Estimates, from a fitted model

# ML-estimated Young's modulus [GPa]; ML-estimated energy of formation [eV/atom]
Ni₂Sb₂ZnZr = 130, -0.60
Ni₄Sn₄.₅₈Sb₇.₄₂ = 110, -0.22
Ti₀.₂Hf₀.₈N₀.₉₆ = 410, -1.92
YMn₆Sn₄.₂Ge₁.₈ = 130, -0.27
Ge₂La₂S₇ = 57, -1.42
C₃Ho₂Sc₂ = 140, -0.66
La0.7Yb2.3NbO7 = 200, -3.57
Zn₀.₉₉Au₀.₀₁ = 100, -0.07